Surrogate-model predictions for known or invented materials.

According to ML-r²SCAN+rVV10, rhombohedral Al₄C₃(0001) on top of monoclinic Cu₂SiSe₃(010) (remark: this method failed a lab check) has a work of separation of 0.59 J/m².

According to ML-r²SCAN+rVV10, rhombohedral GeTe(11-20) on top of Fe2P-type Pd₂Si(11-21) (remark: this method failed a lab check) has a work of separation of 1.42 J/m².

According to ML-r²SCAN+rVV10, cubic ScS(100) on top of cubic LaTe(100) (remark: this method failed a lab check) has a work of separation of 0.79 J/m².

According to ML-r²SCAN+rVV10, Pm-3m TlBr(100) on C2/c BiVO4(110) (remark: this method failed a lab check) has a work of separation of 0.37 J/m².